Predictions of a model fitted to DFT for possibly hypothetical materials (not first-principles results).

With ML-r2SCAN+rVV10 with HSE06 band edges, we obtain for Ru(0001) in contact with AlF₃(101̄0) (rhombohedral trifluoride structure) an n-type Schottky barrier of 2.78 eV.
With ML-r2SCAN+rVV10 with HSE06 band edges, we obtain for Al₃Sc(111) in contact with ThO₂(110) (fluorite structure) an n-type Schottky barrier of 2.32 eV.
With ML-r2SCAN+rVV10 with HSE06 band edges, we obtain for Sr(001) on KCl(001) (rock salt structure) an n-type Schottky barrier of 0.87 eV.
Calculations on NiAl(110) in contact with BaO(001) (rock salt structure) with ML-r2SCAN+rVV10 with HSE06 band edges yield an n-type Schottky barrier of 0.83 eV.
With ML-r2SCAN+rVV10 with HSE06 band edges, we obtain for Re(0001) in contact with YAlO₃(001) (orthorhombic perovskite structure) an n-type Schottky barrier of 3.34 eV.
With ML-r2SCAN+rVV10 with HSE06 band edges, we obtain for Cu₃Au(111) in contact with CaTiO₃(100) (orthorhombic perovskite structure) an n-type Schottky barrier of 0.28 eV.
With ML-r2SCAN+rVV10 with HSE06 band edges, we obtain for Ru(0001) in contact with NaTaO₃(010) (orthorhombic perovskite structure) an n-type Schottky barrier of 0.47 eV.
With ML-r2SCAN+rVV10 with HSE06 band edges, we obtain for Fe(110) in contact with KMgF₃(110) (cubic perovskite structure) an n-type Schottky barrier of 3.24 eV.
With ML-r2SCAN+rVV10 with HSE06 band edges, we obtain for Pd(111) in contact with Li₃PO₄(110) (lithiophosphate structure) an n-type Schottky barrier of 5.18 eV.
With ML-r2SCAN+rVV10 with HSE06 band edges, we obtain for Cr(110) in contact with CaWO₄(001) (scheelite structure) an n-type Schottky barrier of 1.14 eV.
With ML-r2SCAN+rVV10 with HSE06 band edges, we obtain for Ni(001) in contact with Ga₂O₃(100) (β-gallia structure) an n-type Schottky barrier of 0.48 eV.
Calculations on Mg(0001) in contact with YVO₄(110) (zircon structure) with ML-r2SCAN+rVV10 with HSE06 band edges yield an n-type Schottky barrier of 0.24 eV.
With ML-r2SCAN+rVV10 with HSE06 band edges, we obtain for Sc(0001) in contact with SiO₂(101) (α-cristobalite structure) an n-type Schottky barrier of 2.48 eV.
Calculations on Au(001) on TiO2-ended SrTiO3(001) (cubic perovskite structure) with ML-r2SCAN+rVV10 with HSE06 band edges yield an n-type Schottky barrier of 0.68 eV.
Calculations on Cu₃Au(111) in contact with BaSO₄(100) (baryte structure) with ML-r2SCAN+rVV10 with HSE06 band edges yield an n-type Schottky barrier of 3.48 eV.
With ML-r2SCAN+rVV10 with HSE06 band edges, we obtain for V(110) in contact with HfSiO₄(101) (zircon structure) an n-type Schottky barrier of 2.61 eV.